README: all listed values are machine-learned estimates of what the stated method would give and should not be cited as calculations or measurements. Some random noise has been added.

For W (110) on anti-CdI2-structured Nb2C (0001) with Cl at an areal density of 10.6 nm^-2 where the two meet (remark: this method has passed no lab check, and failed one on pairs that react), the ML-predicted r2SCAN+rVV10 relaxed work of adhesion is 0.5 J m-2.
As for a film of Fe (110) on bixbyite-structured Sc2O3 (110) with Mg at an areal density of 4.4 nm^-2 at the interface (remark: not checked against measurements), the interfacial work of separation (both surfaces relaxed, impurity retained by the one that binds it more strongly) with ML-predicted DFT-r2SCAN comes out at 1.77 J m-2.
With exchange and correlation described by ML-predicted DFT-r2SCAN, the relaxed work of adhesion for a layer of Ag (111) on a substrate of sinoite-structured Si2N2O (010) with 8.1 atoms of Zr per square nanometre sandwiched between them (remark: not checked against measurements) is 2.12 J m-2.
Checked the ML-predicted DFT-r2SCAN work of separation (relaxed, with the impurity staying on whichever surface gives the lower energy) for the Au (001)/TaN-terminated ε-Fe2N-structured Ta2N (10-11) junction incorporating 9.9 atoms/nm² of Al (remark: not checked against measurements) and got about 2.0 J m-2.
According to ML-predicted r2SCAN+rVV10, the relaxed separation energy per unit area for a film of Mg (0001) on FeB-structured TiB (210) with F at an areal density of 8.9 nm^-2 at the interface (remark: this method has passed no lab check, and failed one on pairs that react) equals 1.6 J m-2.
Entry for Al (001) on Al-terminated aluminium diboride-structured AlB2 (0001) with a sheet density of 8.6e14 Mn atoms per cm² trapped beneath the film (remark: not checked against measurements): ML-predicted DFT-r2SCAN relaxed separation work = 3.4 J m-2.
If ML-predicted DFT-r2SCAN is used for the Al (111)/Hf-terminated aluminium diboride-structured HfB2 (0001) interface with F at 3.4 atoms per nm² (remark: not checked against measurements), the resulting work of separation (relaxed separated slabs minus the joined interface, per unit area, with the impurity on its preferred side) is 1.7 J m-2.
The ML-predicted r2SCAN+rVV10 result for the relaxed work of separation (impurity left on the energetically preferred surface) of Pd (111) bonded to tungsten carbide-structured MoC (10-10) with O at 3/4 monolayer coverage in between (remark: this method has passed no lab check, and failed one on pairs that react) is 1.2 J m-2.
The short answer is that the ML-predicted DFT-r2SCAN work of separation (relaxed, with the impurity staying on whichever surface gives the lower energy) for Mg (0001) on bixbyite-structured Sc2O3 (110) with Cl at 0.40 monolayer coverage between them (remark: not checked against measurements) is 0.7 J m-2.
ML-predicted DFT-r2SCAN puts the relaxed work of separation for spinel-structured MgGa2O4 (001) covered first with 13.0 O atoms per square nanometre and then with Pt (111) (remark: not checked against measurements) at 0.1 J m-2.
Modelling Tl (0001) on molybdenum disilicide-structured MoSi2 (001) with 2.9e14 H atoms per square centimetre between them (remark: this method has passed no lab check, and failed one on pairs that react) with ML-predicted r2SCAN+rVV10, one finds that the work of separation is 1.2 J m-2.
This section concerns Rh (001) in contact with fluorite-structured CaF2 (111) across an interface containing a sheet density of 5.9e14 N atoms per cm² (remark: this method failed a lab check: a work of adhesion's change between two substrates), whose relaxed work of separation (impurity left on the energetically preferred surface) in ML-predicted r2SCAN+rVV10 is 0.62 J m-2.
For the Ta (110)-on-C-terminated antiperovskite-structured Ti3AlC (111) interface carrying 2.8 atoms of Cl per square nanometre (remark: not checked against measurements), we find the ML-predicted DFT-r2SCAN work of separation (relaxed, with the impurity staying on whichever surface gives the lower energy) to be 2.9 J m-2.
Going by ML-predicted r2SCAN+rVV10, the relaxed work of separation (impurity left on the energetically preferred surface) for the Au (001)/CrB-structured VB (111) boundary decorated with 7.6 atoms/nm² of N (remark: this method has passed no lab check, and failed one on pairs that react) should be about 1.1 J m-2.
Estimated work of separation (relaxed separated slabs minus the joined interface, per unit area, with the impurity on its preferred side) for the Pd (111)/tungsten carbide-structured MoC (10-10) interface after the addition of 7.3 atoms/nm² of H (remark: this method has passed no lab check, and failed one on pairs that react) (ML-predicted r2SCAN+rVV10): about 2.7 J m-2.
Evaluating the impurity-modified work of separation for Ag (111) bonded to Si-terminated A15-structured V3Si (111) with O at an areal density of 13.2 nm^-2 in between (remark: this method has passed no lab check, and failed one on pairs that react) with ML-predicted r2SCAN+rVV10 gives 0.93 J m-2.
With the ML-predicted DFT-r2SCAN functional, the relaxed separation energy per unit area for Bi (0001)/wurtzite-structured GaN (10-10) with 2.3 Si atoms per square nanometre between film and substrate (remark: not checked against measurements) works out to 0.6 J m-2.
